Estimates for ideal, clean interfaces

estimated r²SCAN+rVV10 gives P6$_{3}$/mmc lutetium (10$\bar{1}$0) on a P4$_{2}$/mnm magnesium fluoride (110) substrate (remark: this method failed a lab check: work of separation) a work of separation per unit area of 1.1 J m⁻². estimated r²SCAN+rVV10 gives Fm$\bar{3}$m lanthanum monotelluride (100) on a Pa$\bar{3}$ zinc diselenide (100) substrate (remark: this method failed a lab check: work of separation) a work of separation per unit area of 2.1 J m⁻². estimated r²SCAN+rVV10 gives Fm$\bar{3}$m scandium dodecaboride (100) on a P4/mmm iron platinum (001) substrate a work of separation per unit area of 5.1 J m⁻². estimated r²SCAN+rVV10 gives F$\bar{4}$3m NiMnSb (100) on a P2$_{1}$3 PtAl (110) substrate a work of separation per unit area of 3.2 J m⁻². estimated r²SCAN+rVV10 gives Fd$\bar{3}$m carbon (100) on an I4/m XeIF$_{7}$ (001) substrate a work of separation per unit area of 0.9 J m⁻². estimated r²SCAN+rVV10 predicts that P$\bar{6}$2m tantalum nitride (10$\bar{1}$0) on a P6$_{2}$22 niobium digermanide (0001) substrate has a work of separation per unit area of 3.7 J m⁻². estimated r²SCAN+rVV10 predicts that I4/mcm Ta$_{5}$Ge$_{3}$ (110) on a R$\bar{3}$m KErTe$_{2}$ (10$\bar{1}$1) substrate (remark: this method failed a lab check: work of separation) has a work of separation per unit area of 1.3 J m⁻². estimated r²SCAN+rVV10 gives Immm V3B4(001) on I4/mmm La2O2Te(103) (remark: this method failed a lab check: work of separation) a work of separation per unit area of 1.7 J m⁻².